Rough figures, taken from calculations and perturbed at random.

Property: (+2/+1) charge transition level above the VBM; system: aluminum incorporated on the zirconium sublattice adjacent to gallium incorporated on the zirconium sublattice in monoclinic zirconia (remark: the host may rearrange around Al_Zr–Ga_Zr(+2); the host may rearrange around Al_Zr–Ga_Zr(+1)); approximate PBE0 value: about 0.8 eV.
According to approximate PBE0, the (+1/0) charge transition level above the VBM for Hf on Si's site next to Zr on Si's site in alpha-quartz SiO2 (P3221) equals 1.17 eV.
Our approximate PBE0 estimate of the (0/−1) charge transition level above the VBM for carbon incorporated on the silicon sublattice adjacent to hafnium incorporated on the silicon sublattice in beta-silicon nitride is about 4.2 eV.
Density functional theory with approximate PBE0 puts the (+3/+2) charge transition level above the VBM for magnesium incorporated on the aluminum sublattice adjacent to nitrogen incorporated on the oxygen sublattice in rhombohedral lanthanum aluminate at 1.59 eV.
We report the approximate HSE06 (+2/+1) charge transition level above the VBM for carbon incorporated on the oxygen sublattice adjacent to hafnium incorporated on the aluminum sublattice in α-alumina as 2.23 eV.
Density functional theory with approximate PBE0 puts the (+2/+1) charge transition level above the VBM for lanthanum incorporated on the hafnium sublattice adjacent to magnesium incorporated on the hafnium sublattice in monoclinic HZO (Pc, an ordered alloy) (remark: the host may rearrange around La_Hf–Mg_Hf(+2); the host may rearrange around La_Hf–Mg_Hf(+1)) at about 0.51 eV.
Next is lanthanum incorporated on the hafnium sublattice adjacent to nitrogen incorporated on the oxygen sublattice in monoclinic hafnium oxide (remark: La_Hf–N_O(+5) may not be converged; La_Hf–N_O(+4) may not be converged; the host may rearrange around La_Hf–N_O(+4)), where approximate HSE06 puts the (+5/+4) charge transition level above the VBM at 0.3 eV.
